{"compound": "Cu8GeTe6", "space_group": "Pmn21", "method": "ML-r2SCAN shifted to the HSE06 gap", "n at 589 nm": 4.25}
{"compound": "Li2PbSiSe2S2", "space_group": "C2", "method": "ML-r2SCAN shifted to the HSE06 gap", "n at 589 nm": 2.86}